Surrogate-model predictions

surrogate HSE06 gives a complex of a C substitutional on In and a Mg substitutional on In (C_In–Mg_In) in CuAu-type In₀.₅Ga₀.₅As (modeled as an ordered alloy) an E_bind (isolated defects minus complex) for (C_In–Mg_In)⁰ from C_In⁺¹ + Mg_In⁻¹ of 0.38 eV.

ML-predicted HSE06 gives a complex of a Ca substitutional on Al and an interstitial Fe atom (Ca_Al–Feᵢ) in α-aluminum(III) oxide an E_bind (isolated defects minus complex) for EF at the VBM of 0.06 eV.